Neural-network predictions:

ordered CdTe₀.₂₅Se₀.₇₅ (Pmm2), lithium-on-cadmium substitution (LiCd); ML-DD-RSH-CAM (remark: further charges may be stable); transition level above valence band (0/-1) 0.10 eV
AlNbBr₈ (Cmcm); ML-r2SCAN+rVV10; shear modulus 5.6 GPa